Estimates for ideal, clean interfaces

When cubic Cr(110) covered by orthorhombic Cr3C2(001) is calculated with estimated r2SCAN+rVV10, the ideal work of separation (W_sep) is 5 J m-2.

When cubic LaNi2(110) covered by W(110) [Pm-3n] is calculated with estimated r2SCAN+rVV10, the ideal work of separation (W_sep) is 4 J m-2.